formula & space group & case & method & remark & result \\
\hline
(001)-oriented Ca$_{4}$Re$_{3}$O$_{10}$ surface & #64 & from the bulk band edges & ML-r²SCAN+U & - & VBM depth below vacuum 4.2 eV \\
Au$_{2}$Ni$_{3}$Ge$_{2}$ & #139 & - & ML-r2SCAN & - & modulus of rigidity (G) 28 GPa \\
In$_{0.375}$Ga$_{0.625}$As$_{0.875}$Sb$_{0.125}$/InAs$_{0.1875}$P$_{0.8125}$ heterojunction, coherently strained to (001)-oriented InP & - & - & ML-HSE06 with spin–orbit coupling & this method failed a lab check & band offset VBM(In$_{0.375}$Ga$_{0.625}$As$_{0.875}$Sb$_{0.125}$) − VBM(InAs$_{0.1875}$P$_{0.8125}$) 0.5 eV \\
(01$\bar{1}$5)-oriented ScInGe$_{3}$N$_{4}$ surface & #166 & - & ML-r2SCAN & - & work function 4.3 eV \\